calcium gallium aluminum oxide (Ca8Ga15AlO32) (space group Pm) by ML-r2SCAN -> compression modulus 162 GPa
gallium molybdenum oxide (Ga2MoO6) (space group R32) by ML-r2SCAN -> compression modulus 159 GPa